Formula & Symmetry & Functional & ε_s \\
\hline
BaCr2O7 & C2/c & ML-r2SCAN+rVV10 & 7.6 \\
Li3AlTc3Ag2BO16 & P1, no. 1 & ML-HSE06 & 6.52 \\